Output of a DFT surrogate for known or invented materials (not first-principles results)

ML-r²SCAN+rVV10 gives tin selenide (100) [Pnma] deposited on tetragonal indium sulfide (001) (remark: this method failed a lab check) an interface separation energy of 0.4 J/m2.
ML-r²SCAN+rVV10 gives cubic calcium fluoride (110) deposited on cubic NdHg(111) (remark: this method failed a lab check) an interface separation energy of 1.1 J/m2.